Output of a DFT surrogate for materials that may not exist (not simulated directly)

With ML-r2SCAN with HSE06 band edges, we obtain for a La dopant on a Sr site (La_Sr) in monoclinic distrontium titanate (P2_1/c) (at the allowed chemical potentials that minimize its formation energy) (remark: further charges may be stable) a defect formation energy E^f for a mid-gap Fermi level of -1.21 eV.